A fitted model's guesses for real and hypothetical materials

Formula & Method & Remark & ΔE$_{form}$ [eV atom⁻¹] \\
\hline
amorphous titanium-silicon-sulfur (54 at.% Ti, 33 at.% Si and 13 at.% S) & ML-r2SCAN+rVV10 & a learned potential made the glass & -0.75 \\
amorphous La$_{26.7}$Ti$_{5.3}$Hf$_{3.8}$Al$_{2.3}$O$_{61.8}$ & ML-r2SCAN+rVV10 & a learned potential made the glass & -3.67 \\
amorphous Al41P32Si27 oxide & ML-r2SCAN+rVV10 & a learned potential made the glass & -2.86 \\
amorphous zirconium-antimony-tellurium-selenium (11 at.% Zr, 66 at.% Sb, 12 at.% Te and 11 at.% Se) & ML-r2SCAN+rVV10 & a learned potential made the glass & -0.13 \\
amorphous aluminum-arsenic-selenium (33 at.% Al, 17 at.% As and 50 at.% Se) & ML-r2SCAN+rVV10 & a learned potential made the glass & -0.68 \\
amorphous Ta$_{16.4}$Ti$_{12.1}$Nb$_{1.8}$O$_{69.7}$ & ML-r2SCAN+rVV10 & a learned potential made the glass & -3.11 \\
amorphous Hf$_{25.7}$Ge$_{7.7}$O$_{66.7}$ & ML-r2SCAN+rVV10 & a learned potential made the glass & -3.26 \\
amorphous sulfur-hydrogen (54 at.% S and 46 at.% H, 2.067 g/cc) & ML-r2SCAN+rVV10 & a learned potential made the glass & -0.01 \\